In place of calculations or measurements, all entries below give a machine-learned model's estimate of what the named method would yield. Some random noise has been added.

As for a Pdᵢ-Ga_Ge pair in zinc-blende GeSi (an ordered alloy), the binding energy for neutral defects (energy cost of separating the pair) with ML-HSE06 comes out at 1.19 eV.
Using ML-HSE06, we find that the E_bind (> 0 is attractive) for neutral defects for the bromine–nickel complex (Br(O)–Ni(i)) in rutile GeO2 is -0.5 eV.
Our ML-HSE06 estimate of the neutral binding energy (referenced to the two isolated neutral defects, positive if pairing is favoured) for As at a site normally held by Se immediately neighbouring Mg occupying one W site in 1L WSe₂ is 1.1 eV.
In the case of the manganese-scandium pair (Mnᵢ–Scᵢ) in 2H-tungsten disulphide, the binding energy Eb (energy cost of separating the pair) for neutral pair from neutral constituents from ML-HSE06 is 0.75 eV.
The entry for a defect pair of an As atom occupying a P lattice site and a Hf atom occupying an In lattice site in InP records the ML-HSE06 binding energy (positive if they attract) (between neutral defects) as about 0.63 eV.
Within the ML-r2SCAN approximation, the film-substrate work of separation (including relaxation, with the impurity remaining on the surface where it is more stable) for the interface between Re (0001) and WO₃ (010) containing a sheet density of 2.7e14 Cl atoms per cm² (remark: not checked against measurements) takes the value 0.55 J m⁻².
For the pairing energy (neutral defects, positive means attraction) for a complex of substitutional Zr and Ni at an interstitial site in Si-I, the ML-HSE06 value is about 2.0 eV.
Property: complex binding energy (positive means attraction) for neutral pair from neutral constituents; system: Mg on Ge's site next to interstitial Al in diamond-cubic Ge (Fd-3m); ML-HSE06 value: 2.1 eV.
